Machine-learning estimates, not calculations

Calculations on vacancy-assisted diffusion of substitutional niobium on gallium sites in GaP (charge state -1) with surrogate HSE06 yield a migration barrier of 2.23 eV.